{"formula": "ZrW₃N₂", "sg": "No. 12", "xc": "ML-DFT (r2SCAN)", "resistivity at 300 K [μΩ cm]": 44.6}
{"formula": "Al₀.₉₃₇₅In₀.₀₆₂₅N/Ga₀.₇₅Al₀.₂₅N heterojunction, coherently strained to (0001)-oriented GaN", "xc": "ML-HSE06 + SOC", "remark": "this method failed a lab check", "electron barrier from the first layer into the second [eV]": -0.71}
{"formula": "ScCu₃Ge₄Au₄", "sg": "No. 187", "xc": "ML-r2SCAN+rVV10", "plasma frequency [eV]": 4.56}
{"formula": "face-centered cubic Ag", "case": "dilute limit of Cu doping", "xc": "ML-DFT (r2SCAN)", "heat of solution from its element [eV]": 0.42}
{"formula": "monolayer HfS2 on Hf(10-10)", "xc": "ML-r2SCAN+rVV10 with HSE06 band edges", "remark": "this method failed a lab check", "electron barrier [eV]": 0.47}
{"formula": "VB(101)", "sg": "No. 141", "xc": "ML-DFT (r2SCAN)", "surface energy [J/m2]": 3.75}
{"formula": "CrGdSb₂ClO₇", "sg": "No. 11", "xc": "ML-DFT (r2SCAN)", "remark": "without LO-TO splitting", "highest zone-center phonon [cm-1]": 812}
{"formula": "Al₃LuC₃", "sg": "P6₃/mmc, no. 194", "case": "substitutional Sm on the C site", "xc": "ML-hybrid DFT (HSE06)", "remark": "further charges may be stable; 4f levels left out", "transition level above valence band (+1/0) [eV]": 0.49}
{"formula": "Cu with Sn in solid solution (800 K)", "xc": "ML-DFT (r2SCAN)", "free energy of segregation to grain boundaries [eV]": -0.60}
{"formula": "ScYH₂O₂", "sg": "No. 122", "xc": "ML-PBE0", "static dielectric constant": 16.1}
{"formula": "NaBaP3O9", "sg": "P-1", "case": "Be on Ba's site", "xc": "ML-hybrid DFT (HSE06)", "remark": "further charges may be stable", "transition level above valence band (0/-1) [eV]": 5.93}
{"formula": "La₂Pd₂O₅ (100)/GaAs (110) heterojunction, lattice match 2", "xc": "ML-r2SCAN+rVV10 with HSE06 band edges", "valence offset (film less substrate) [eV]": -1.66}
{"formula": "Y3Zn2In4", "sg": "Fmmm", "xc": "ML-DFT (r2SCAN)", "estimated band gap [eV]": 0.00}
{"formula": "TaOI2Br", "sg": "C2/m", "case": "(201) surface", "xc": "ML-r2SCAN+rVV10", "surface energy [J/m2]": 0.14}
{"formula": "Au₂Ta₃B₂", "sg": "No. 166", "xc": "ML-r2SCAN, quasi-harmonic to first order", "mean linear thermal expansion at 300 K by r2SCAN [10⁻⁶/K]": 8.0}
{"formula": "Nb4Ir5In", "sg": "P4/mmm", "xc": "ML-DFT (r2SCAN)", "shear modulus [GPa]": 105}
{"formula": "Sb₂WO₅", "sg": "No. 9", "xc": "ML-r2SCAN+U", "estimated band gap [eV]": 0.83}
{"formula": "CaP₃", "sg": "No. 166", "xc": "ML-DFT (r2SCAN)", "resistivity at 300 K [μΩ cm]": 65}
{"formula": "Fe (110) in contact with CuAl2-type Mo₂B (101)", "xc": "ML-r2SCAN+rVV10", "remark": "this method failed a lab check", "work of separation [J/m²]": 4.78}
{"formula": "DyPtAl", "sg": "Pnma", "xc": "ML-DFT (r2SCAN)", "formation energy [eV/atom]": -1.26}
{"formula": "AuHf gate on amorphous HfO₂, interfacial oxygen 7 nm⁻²", "xc": "ML-DFT (r2SCAN)", "remark": "a learned potential made the glass; this method failed a lab check", "effective work function [eV]": 3.86}
{"formula": "amorphous Te18Sb9Se73", "xc": "ML-r2SCAN+D3", "remark": "a learned potential made the glass", "formation energy [eV/atom]": 0.04}
{"formula": "RhSbAs", "sg": "P21/c", "case": "As vacancy, in the growth that favours it most", "xc": "ML-r2SCAN with HSE06 band edges", "remark": "further charges may be stable", "formation energy with Fermi level in mid gap [eV]": 2.05}
{"formula": "Be₉Hg₂Se₉", "sg": "No. 62", "case": "temperature: 300", "xc": "ML-DFT (r2SCAN)", "mean lattice thermal conductivity with one isotope of each element at 300 K by the Boltzmann equation in r2SCAN [W/(m K)]": 6.2}